We used a machine-learned model to estimate what the named method would give for every value below; these are not calculations or measurements. Some random noise has been added.

The estimated r2SCAN data give the segregation energy (minimum dopant energy over interface sites minus its energy within the semiconductor) for substitutional Al at the interface of Si(110) with an overlayer of Ir2Si (Co2Si type) (remark: an idealized interface) as -1.8 eV.
The work of separation (relaxed separated slabs minus the joined interface, per unit area, with the impurity on its preferred side) for a layer of Au(111) on a substrate of B-terminated W2B(001) (CuAl2 type) with 7.6 atoms/nm² of Al sandwiched between them (remark: this method has passed no lab check, and failed one on pairs that react), according to estimated r2SCAN+rVV10, is about 2.8 J/m².
For H on O's site next to interstitial Al in α-Al2O3 (R-3c), we find the estimated HSE06 pair binding energy (positive means attraction) for neutral pair from neutral constituents to be about 1.62 eV.
System: a single Hf atom replacing Te and an added Pd atom on top of the layer side by side in MoTe2 monolayer (remark: all defects neutral); functional: estimated HSE06; binding energy: 1.90 eV.
Modelling substitutional Al at the Pb/Si(001) interface (remark: an idealized interface) with estimated r2SCAN, one finds that the dopant segregation energy (positive if the dopant prefers the semiconductor interior to every interface site) is -1.21 eV.
We report the estimated r2SCAN bulk-to-interface transfer energy (dopant energy at the best interface site minus that in the semiconductor) for an interface between NbGe2 and Si(001) containing a single Ge atom replacing Si (remark: an idealized interface) as 0.0 eV.
Applied to a single S interstitial added to the GaV complex in Si-I, estimated HSE06 gives the interstitial trapping energy (energy before capture minus energy after, neutral charge states throughout) as 6.05 eV.
Within estimated HSE06, the pairing energy (positive = bound) for neutral defects for interstitial Fe next to interstitial Pd in ceria (CeO2) (Fm-3m) comes to 1.6 eV.
Estimated interstitial binding energy (relative to the existing neutral cluster and a distant neutral interstitial, positive if bound) for the dopant-decorated vacancy B4V in Si-I with one Ta atom in an interstitial position attached (estimated HSE06): 4.6 eV.
For Ni at an interstitial site bound to a cluster of two N substituted next to a vacancy in diamond cubic Si (remark: all defects neutral), estimated HSE06 gives the incremental interstitial binding energy as 2.1 eV.
For an extra Sc atom between lattice sites at the Ta2B (relaxed from COD 1511330)/Si(111) interface (remark: an idealized interface), we find the estimated r2SCAN segregation energy (final minus initial energy as the dopant leaves the semiconductor interior for the best interface site) to be about -2.58 eV.
With the estimated HSE06 functional, the E_b for neutral pair from neutral constituents (positive if bound) for Cu on Be's site next to Si on O's site in wurtzite BeO (P63mc) works out to about 3.0 eV.
Entry for Ba on Zr's site next to Fe on Zr's site in monoclinic ZrO2 (P21/c): estimated HSE06 E_bind for neutral defects (isolated defects minus complex) = 0.5 eV.
